formula & symmetry & theory & remark & result \\
\hline
crystalline CdNb on top of a-Al$_2$O$_3$, interfacial oxygen 4.5 nm⁻² & - & ML-r²SCAN & a learned potential made the glass & rigid work of separation 2.28 J/m^2 \\
strontium nitride fluoride (Sr$_2$NF) & R$\bar{3}$m & ML-r²SCAN & without LO-TO splitting & highest phonon wavenumber at q = 0 (without LO–TO splitting) 415 cm-1 \\
Ta$_{13.3}$Al$_{8.3}$Si$_7$La$_{4.7}$O$_{66.7}$ glass & - & ML-HSE & a learned potential made the glass & predicted energy gap including band tails 5.10 eV \\
Pnnm NiSb$_2$(010) on I4/mcm Ta$_2$Ni(101) & - & ML-r2SCAN+rVV10 & this method failed a lab check & work of separation 3.16 J/m^2 \\
C$_{18}$H$_{16}$MnSi$_5$O$_4$ & P$\bar{1}$ & ML-r2SCAN+rVV10 & without LO-TO splitting & highest phonon wavenumber at q = 0 (without LO–TO splitting) 3121 cm-1 \\
RbSi$_2$P$_3$ & C2/c & ML-HSEsol & - & static relative permittivity 10.4 \\
TlCoMnSe3 & P21/m & ML-HSE & - & predicted E$_{gap}$ 0.75 eV \\
(11$\bar{1}$)-oriented Sm$_4$EuNi$_3$C surface & C2/m & ML-r²SCAN & - & E$_{vac}$ − E$_F$ 2.68 eV \\